HfWSb in No. 129 by ML-DFT (r2SCAN) -> estimated band-gap energy 0.00 eV
Hf4InCo2AsN3 in Cm by ML-DFT (r2SCAN) -> estimated band-gap energy 0.00 eV
Ta4Cr4MoRu3W4 in No. 14 by ML-DFT (r2SCAN) -> estimated band-gap energy 0.00 eV
Bi9CS10O13 in R-3m by ML-r2SCAN+rVV10 -> estimated band-gap energy 0.77 eV
Ca6Zr2Sc2MnPd3 in Cmc21 by ML-DFT (r2SCAN) -> estimated band-gap energy 0.00 eV
LiCoCl3 in P21/m by ML-r2SCAN+rVV10 -> estimated band-gap energy 2.13 eV
CaPd4InGe2 in R-3m by ML-DFT (r2SCAN) -> estimated band-gap energy 0.00 eV
CuGeP2 in No. 122 by ML-DFT (r2SCAN) -> estimated band-gap energy 0.00 eV